Compound  Space group  Theory  Elastic constant (C11) [GPa]
Co5Ru4In  P4/mmm, tetragonal  ML-r²SCAN  348